Approximate values from a learned model for materials that may not exist:

[ML-r²SCAN] La4TiAlNi12 (Pmn21): bulk over shear modulus = 3.12